Surrogate-model predictions for possibly hypothetical materials (not calculations)

ML-LDA predicts that Ni3S4 in R-3m has a bulk modulus of 89 GPa. ML-HSE06 gives a selenium substitutional on arsenic in BeGa2SiAs4 in #121 (remark: further charges may be stable) a transition level above valence band (+1/0) of 1.58 eV. ML-r²SCAN gives Li6H5F in #12 a static dielectric constant of 10.7. ML-r²SCAN gives a ScZn/Ge(110) Schottky contact an interface energy of -0.72 J/m². ML-vdW-DF3-opt2 gives SnCr2O8 in #14 a formation energy of -1.63 eV per atom. ML-r2SCAN+rVV10 predicts that Zn(0001) on MgF2(100) (rutile structure) (remark: this method failed a lab check) has a work of separation of 0.24 J/m². ML-r2SCAN+rVV10 gives Hf27B12.7O35N25.3 glass (remark: a learned potential made the glass) a Young's modulus of 143 GPa. ML-HSE06 gives Zr on Sc's site in Sc3GaS6 in R3 (remark: further charges may be stable) a transition level above valence band (+1/0) of 2.17 eV. ML-r2SCAN on a learned potential's paths predicts that migration of the zirconium vacancy in Zr3SnO8 in #2 (ion charge: 3, path: the easiest) has a migration barrier of 2.89 eV. ML-HSE06 gives the (10-1) SbPS4 surface in #11 (from the bulk band edges) an ionization energy of 6.35 eV. ML-r²SCAN gives an amorphous SiO2/HfO2 stack with an oxide layer whose cations are 50% tungsten and 50% indium at a combined areal density of 3.6×10¹⁴ cm⁻² (remark: a learned potential made the glass; this method failed a lab check; the HfO2 is largely crystalline) a threshold shift of -0.194 V. ML-r²SCAN gives the (001) surface of Rb2WF8 in Imm2 a surface energy of 0.10 J/m². ML-HSE06 + SOC predicts that the Zn0.625Cd0.375Se0.5Te0.5–In0.375Al0.625As0.6875Sb0.3125 heterointerface, (001) orientation, at the in-plane lattice constant of GaSb (remark: this method failed a lab check) has an electron barrier from the first layer into the second of 0.06 eV. an ML model of the study of adsorption in HSE06 (starting from r2SCAN's structures) predicts that the (010) Ag2HgSnSeS3 surface in #8 has an adsorption energy of CO by HSE06 of -0.25 eV. an ML model of a dielectric-dependent hybrid + SOC predicts that CaSnO3/Ba0.5Sr0.5TiO3 on SrTiO3(001) (remark: this method failed a lab check) has an electron barrier from the first layer into the second of -0.77 eV. ML-r2SCAN+U and HSE06 predicts that NaMnPd2O6 in #15 has a static dielectric constant of 10.7. ML-r²SCAN predicts that Nb3Sn on O-terminated diamond(001) has an interface energy of -3.82 J/m². ML-r²SCAN predicts that ZrSc13N16 in #123 has a plasma frequency of 2.87 eV. ML-r²SCAN gives the (100) Dy2Te4SO14 surface in #2 (remark: 4f levels left out) an ionization energy of 6.86 eV. ML-r²SCAN predicts that Y3ZnPt2InSn2 in #38 has a bulk modulus of 99 GPa. ML-r2SCAN+rVV10 gives the (111) surface of Ca9La4Ga4C48Br11 in P4/mmm a surface energy of 0.91 J/m². ML-r2SCAN with HSE06's shift gives bismuth-arsenic-antimony-tellurium glass (20 at.% Bi, 15 at.% As, 43 at.% Sb and 22 at.% Te) (remark: a learned potential made the glass; this method failed a lab check) a predicted Tauc gap of 0.40 eV. ML-r2SCAN with HSE06 band edges gives a Mn2Ga5/Si(001) Schottky contact, with segregated Zn (remark: this method failed a lab check) an electron barrier of 0.50 eV. ML-r²SCAN gives a film of crystalline V3WN4 on SiO2 (remark: a learned potential made the glass) a unrelaxed work of separation of 0.74 J/m². ML-HSE06 on a learned potential's paths predicts that Hg migration by the interstitial mechanism in Hg5Zn7S12 in I-4 (charge: 2, path: the easiest) has a migration barrier of 0.55 eV. ML-r2SCAN+rVV10 gives an AgMg(110) coating on calcium hexaboride-type LaB6(111) (remark: this method failed a lab check) a work of separation of 1.37 J/m². ML-r2SCAN with HSE06's shift gives tin-antimony-tellurium-selenium glass (25 at.% Sn, 4 at.% Sb, 26 at.% Te and 45 at.% Se) (remark: a learned potential made the glass; this method failed a lab check) a predicted Tauc gap of 0.73 eV. ML-r2SCAN+U predicts that FrRh(CrO4)2 in #147 has an electron effective mass of 3.0 electron masses. ML-HSE06 + SOC predicts that the Ga0.0625Al0.9375Sb–In0.1875Al0.625Ga0.1875Sb heterointerface, (001) orientation, at the in-plane lattice constant of InAs0.75Sb0.25 (remark: this method failed a lab check) has a hole barrier from the first layer into the second of -0.16 eV. ML-r²SCAN predicts that V3Pd on In2AsP(110) has an interface energy of 0.40 J/m². an ML model of a dielectric-dependent hybrid + SOC predicts that LaYO3/LaLuO3 on SrTiO3(001) (remark: this method failed a lab check) has an electron barrier from the first layer into the second of -0.02 eV. ML-HSE06 predicts that Mg on Lu's site in Lu2Mg2O5 in Cmcm (remark: further charges may be stable) has a transition level above valence band (+1/0) of 0.21 eV.